the β-Al0.25In0.25Ga1.5O3/β-(AlxIn1−x)2O3 (x = 0.75) heterojunction, strained to β-In0.25Ga1.75O3 (001) was studied in an ML model of a dielectric-dependent hybrid + SOC (remark: this method failed a lab check), where its electron barrier from the first layer into the second equals 0.78 eV.
Within ML-DD-r2SCANH with spin-orbit coupling, C11H14N4O9Zn in P-1, triclinic is found to have a predicted band gap of 5.63 eV.
V on Ge's site in BaGe2O5 in Cmce was studied in ML-r2SCAN with HSE06 band edges (remark: further charges may be stable), where its transition level above valence band (0/-1) equals 3.47 eV.
Within ML-r2SCAN+U, a neutral O vacancy in Se4Mo2O13 in C2/m (O-rich) is found to have a formation energy of 2.04 eV.
Ba4B4Te9S3 in Ima2, orthorhombic was studied in ML-r2SCAN+rVV10 (remark: without LO-TO splitting), where its highest zone-center phonon equals 944 cm-1.
Within ML-r2SCAN, silicon boron strontium oxide glass (B/(Si+B+Sr) = 0.07, Sr/(Si+B+Sr) = 0.07) (remark: a learned potential made the glass) is found to have a static dielectric constant of 4.54.
Within ML-r2SCAN+rVV10, Ge–Sb–Te glass (36 at.% Ge, 20 at.% Sb and 44 at.% Te) (remark: a learned potential made the glass) is found to have a Young's modulus of 28.8 GPa.
monolayer SnSe2 on PdTe2 was studied in ML-r2SCAN+rVV10 with HSE06 band edges (remark: this method failed a lab check), where its electron barrier equals 0.17 eV.
Within ML-HSE06, Mg2Ga5As5Se2 in R3m, rhombohedral is found to have a predicted band gap of 1.37 eV.
Sr3Fe2Ge4 in C2/m was studied in ML-r2SCAN, where its resistivity at 300 K equals 113 μΩ cm.
Within ML-r2SCAN, Ba2AgGe2Si in Fmmm, orthorhombic is found to have a shear modulus of 37.4 GPa.
Y2Ni4InSn3 intermetallic in P-4m2, tetragonal was studied in ML-r2SCAN, where its plasma frequency equals 4.57 eV.
The (001) surface plane of zirconium aluminum germanide ZrAl2Ge in P4/mmm, tetragonal was studied in ML-r2SCAN, where its work function equals 4.31 eV.
TiN(001) on KBr(110) (rock salt structure) was studied in ML-r2SCAN+rVV10 with HSE06 band edges, where its electron barrier equals 1.32 eV.
Within ML-r2SCAN+rVV10 with HSE06 band edges, Fm-3m Al(111) on C2/m Zn2V2O7(111) (remark: this method failed a lab check) is found to have an electron barrier of 0.33 eV.
SiLiAlOx glass (Si:Li:Al = 51:25:24) was studied in ML-r2SCAN+rVV10 (remark: a learned potential made the glass), where its Young's modulus equals 76 GPa.